ML estimates (not simulated directly)

Task: estimate the ML-r2SCAN + spin-orbit coupling result for Al2In3Ga5Hg3S18 (P1).
Answer: coefficient α of the SOC-induced valence-band spin splitting 0.1077 eV Å

Q: What does ML-r2SCAN + spin-orbit coupling give for K6CdO4 (P42/nmc)?
A: The coefficient α of the SOC-induced valence-band spin splitting is 0.0000 eV Å.

Q: What does ML-r2SCAN + spin-orbit coupling give for CuBiTe2 (Pnma)?
A: The coefficient α of the SOC-induced valence-band spin splitting is 0.0000 eV Å.

Q: What does ML-r2SCAN + spin-orbit coupling give for Hf2Rh2BiSn (Pm)?
A: The coefficient α of the SOC-induced valence-band spin splitting is 0.1357 eV Å.

Task: estimate the ML-r2SCAN + spin-orbit coupling result for CsKGa2H8 (R-3).
Answer: coefficient α of the SOC-induced valence-band spin splitting 0.0000 eV Å

Task: estimate the ML-r2SCAN + spin-orbit coupling result for CaSn2F6 (P-1).
Answer: coefficient α of the SOC-induced valence-band spin splitting 0.0000 eV Å

Task: estimate the ML-r2SCAN + spin-orbit coupling result for PdHfF6 (R-3).
Answer: coefficient α of the SOC-induced valence-band spin splitting 0.0000 eV Å

Q: What does ML-r2SCAN + spin-orbit coupling give for K2Ca2USe6 (C2/m)?
A: The coefficient α of the SOC-induced valence-band spin splitting is 0.0000 eV Å.